Estimated by a model fitted to DFT

Fd-3m ZnGa2O4(111) on C2/m BaBiO3(001) | surrogate r2SCAN+rVV10 | work of separation: 2.3 J/m²
I4/mmm WSi2(001) on R-3m RbLuSe2(11-20) | surrogate r2SCAN+rVV10 (remark: this method failed a lab check: work of separation) | work of separation: 0.92 J/m²
Cmcm CaSO4(001) on C2/m AlNbO4(001) | surrogate r2SCAN+rVV10 | work of separation: 0.46 J/m²
Pnnm InS(010) on Fm-3m CaF2(111) | surrogate r2SCAN+rVV10 | work of separation: 0.38 J/m²
bcc W(110) on a γ′-Cu₃Al(100) substrate | surrogate r2SCAN+rVV10 | work of separation: 4.16 J/m²
hexagonal Sc₅Si₃(0001) on a MAX-phase Ti₂GaN(0001) substrate | surrogate r2SCAN+rVV10 | work of separation: 3.8 J/m²
cubic GaAs(110) on a cubic KTaO₃(110) substrate | surrogate r2SCAN+rVV10 | work of separation: 1.08 J/m²
tetragonal MoSi₂(101) on a monoclinic HfS₃(001) substrate | surrogate r2SCAN+rVV10 (remark: this method failed a lab check: work of separation) | work of separation: 0.77 J/m²